| Crystal | Theory | Remark | Unrelaxed work of separation [J/m²] |
|---|---|---|---|
| largely disordered Hf$_{3}$La/amorphous zirconia gate stack | ML-r²SCAN | a learned potential made the glass | 4.54 |
| AgCu on amorphous ZrO2 | ML-r²SCAN | a learned potential made the glass | 0.70 |
| Au$_{3}$Si/amorphous hafnium oxide gate stack | ML-r²SCAN | a learned potential made the glass | 1.36 |
| largely disordered Al3Y on amorphous HfO2 with 4.5 O/nm² between them | ML-r²SCAN | a learned potential made the glass | 3.12 |